Estimates, from a fitted model

Each compound, then its ML-estimated highest phonon frequency [cm⁻¹]
LiYS2 (lithium yttrium sulfide) 326
K2Hf6O13 (potassium hafnium oxide) 813
CsTaSn3O9 (cesium tantalum tin oxide) 887
Mo0.92Pd0.08Te2 (molybdenum palladium telluride) 283
BiPSe4 454
Sn2BiSe2I3 192
ZnS0.03Te0.97 232
Al3SbP2 431
Nd8Ta2O17 (neodymium tantalum oxide) 763
RbYb(WO4)2 944
NdFeSe2S 319
CsLaCO4 1445
Cu3BSbO3 (P63/mmc, no. 194) 1128
LaCo3B4O12 1328
Rb6Y2Pt3Cl15N 499
Pb15ZrO17 (lead zirconium oxide) 528
Sr2Ga0.074Fe0.666Ni0.25Te0.9O6 759
SrReH9 (strontium rhenium hydride) 2084
AgAs4Au0.75Te0.25 251
Rb3Cd2Br7 184
Al0.08B0.92As 734
Nb-Ru compound Nb2Ru3 265
LaTl2Br5 (lanthanum thallium bromide) 143
BaCa6Mo3O15 (barium calcium molybdenum oxide) 835